Compound & Symmetry & Case & Functional & Remark & Result \\
\hline
Ni$_{4}$Ru$_{5}$Al & P4/mmm & - & ML-DFT-r2SCAN & - & formation energy 0.0 eV per atom \\
(0001)-oriented BaZn(SiO$_{3}$)$_{2}$ surface & R-3 & from the bulk band edges & ML-DFT-HSE06 & - & ionization energy 5.1 eV \\
Tl$_{6}$Zn$_{3}$Sn$_{3}$Se$_{4}$S$_{8}$ & Cm & Se vacancy defect (Vac$_{\mathrm{Se}}$), growth conditions giving the lowest defect formation energy & ML-r²SCAN with HSE06 band edges & further charges may be stable & formation energy with Fermi level in mid gap 0.8 eV \\
Ti3Au & Pm-3n & (100) surface & ML-DFT-PBEsol & - & work function 3.9 eV \\
potassium pyrocarbonate & Ccc2 & - & ML-DFT-r2SCAN & - & mean lattice thermal conductivity with one isotope of each element at 300 K by the Boltzmann equation in r2SCAN 0.8 W/(m K) \\
HfGe/β-Ga$_{2}$O$_{3}$(-201) contact & - & - & ML-r²SCAN with HSE06 band edges & this method failed a lab check & electron barrier -0.2 eV \\
NaLaSbH & P4/nmm & - & ML-DFT-r2SCAN & - & hole mass 0.4 m_e \\
tetragonal RbAgO(110)/cubic GaN(110) heterojunction & - & - & ML-r²SCAN+rVV10 with HSE06 band edges & - & valence offset (film less substrate) -0.5 eV \\
Ba$_{2}$Cu(TaO$_{4}$)$_{2}$ & P-1 & - & ML-r²SCAN+U & - & estimated band gap 2.2 eV \\
BaCaSi$_{2}$P$_{4}$ & I-4 & - & ML-DFT-r2SCAN & - & hole mass 0.6 m_e \\
β-Al1.25In0.5Ga0.25O3/β-Al0.75In0.5Ga0.75O3 on β-Al1.25Ga0.75O3(−201) & - & - & an ML model of a dielectric-dependent hybrid + SOC & this method failed a lab check & hole barrier from the first layer into the second -0.2 eV \\
1L HfS$_{2}$ supported on Cd(0001) & - & - & ML-r²SCAN+rVV10 & - & unrelaxed work of separation 0.5 J/m² \\